ML-r2SCAN with hybrid band edges predicts that a Hf0.6La0.4O1.8 gate dielectric on GaN (remark: a learned potential made the glass; this method failed a lab check) has a band offset CBM(Hf0.6La0.4O1.8) − CBM(GaN) of 1.85 eV.

ML-r2SCAN with hybrid band edges gives amorphous Y0.7Ti0.3O1.41N0.16 on 3C-SiC (remark: a learned potential made the glass; this method failed a lab check) a band offset CBM(Y0.7Ti0.3O1.41N0.16) − CBM(3C-SiC) of 2.03 eV.

ML-r2SCAN with hybrid band edges predicts that an AlN0.78O0.33 gate dielectric on Si (remark: a learned potential made the glass; this method failed a lab check) has a band offset CBM(Al1O0.33N0.78) − CBM(Si) of 0.99 eV.

ML-r2SCAN with hybrid band edges gives an Y0.8Zr0.2O1.6 gate dielectric on Ge (remark: a learned potential made the glass; this method failed a lab check) a band offset CBM(Y0.8Zr0.2O1.6) − CBM(Ge) of 2.51 eV.